## SrCaZn2As3 [C2/m], (010) surface
ML-r2SCAN results
ionization potential: 3.7 eV

## Fe5P6TeO24 [#1], (112)-oriented surface
ML-r2SCAN results
ionization potential: 6.4 eV

## TbPSe3 [Pnn2], (110) surface
ML-r2SCAN+D4 results
remark: 4f levels left out
ionization potential: 5.6 eV

## bismuth(III) sulfide [#166], (0001)-oriented surface
ML-r2SCAN+rVV10 results
ionization potential: 6.5 eV

## AuBiO3 [#62], (121)-oriented surface
ML-r2SCAN+U results
ionization potential: 6.2 eV

## SnSrS3 [P21/c], (100) surface
ML-r2SCAN+rVV10 results
ionization potential: 6.0 eV

## lanthanum selenate [#167], (10-17)-oriented surface
ML-r2SCAN results
ionization potential: 7.4 eV

## Y2Th2UO10 [R-3m], (01-15) surface
ML-r2SCAN results
ionization potential: 6.2 eV

## PtS2 [P21/c], (10-1) surface
ML-r2SCAN+rVV10 results
ionization potential: 5.9 eV

## Ba3V2S8 [C2/c], (001) surface
ML-r2SCAN results
ionization potential: 5.0 eV

## Bi2Cs4O5 [#63], (021)-oriented surface
ML-r2SCAN+rVV10 results
ionization potential: 3.2 eV

## Cs3TbP2O8 [#164], (0001)-oriented surface
ML-r2SCAN results
remark: 4f levels left out
ionization potential: 4.9 eV

## nickel molybdate [#63], (112)-oriented surface
ML-r2SCAN+U+rVV10 results
ionization potential: 7.7 eV

## C3H11AlOSi [#15], (100)-oriented surface
ML-r2SCAN results
ionization potential: 5.7 eV

## Be2MgTm2K2TeSe6 [#14], (10-2)-oriented surface
ML-r2SCAN+rVV10 results
remark: 4f levels left out
ionization potential: 4.8 eV

## hafnium dichloride [#194], (0001)-oriented surface
ML-r2SCAN+D4 results
ionization potential: 3.9 eV

## AgLaBa2Cl8 [#139], (001)-oriented surface
ML-r2SCAN results
ionization potential: 6.8 eV

## BrCl5 [#36], (110)-oriented surface
ML-r2SCAN+rVV10 results
ionization potential: 7.2 eV

## RuPdAg2F8 [#2], (10-1)-oriented surface
ML-r2SCAN results
ionization potential: 6.5 eV

## calcium pyrotantalate [#227], (311)-oriented surface
ML-r2SCAN results
ionization potential: 5.0 eV

## C12H8N4NiO2 [P21/c], (301) surface
ML-r2SCAN+rVV10 results
ionization potential: 5.2 eV

## CdAg2SiTe2Se2 [#5], (100)-oriented surface
ML-r2SCAN+rVV10 results
ionization potential: 5.1 eV

## Zn2Na3SbO6 [#12], (10-1)-oriented surface
ML-r2SCAN results
ionization potential: 5.0 eV

## Be3MgTe4 [#215], (110)-oriented surface
ML-r2SCAN results
ionization potential: 5.7 eV

## TlRe3Te4 [#2], (120)-oriented surface
ML-r2SCAN+rVV10 results
ionization potential: 4.6 eV

## Hf3Gd4O12 [#2], (110)-oriented surface
ML-r2SCAN results
ionization potential: 5.6 eV

## MgGeS2 [P-1], (1-10) surface
ML-r2SCAN results
ionization potential: 5.1 eV

## GeAs2O4 [#84], (100)-oriented surface
ML-r2SCAN+rVV10 results
ionization potential: 6.0 eV

## RbFCl [#42], (010)-oriented surface
ML-r2SCAN results
ionization potential: 6.2 eV

## AsSbS3 [Pnma], (001) surface
ML-r2SCAN+rVV10 results
ionization potential: 5.7 eV

## Mg3SbN [R-3m], (01-15) surface
ML-r2SCAN results
ionization potential: 4.2 eV

## YBaK2Se3Br [#11], (10-1)-oriented surface
ML-r2SCAN+rVV10 results
ionization potential: 4.6 eV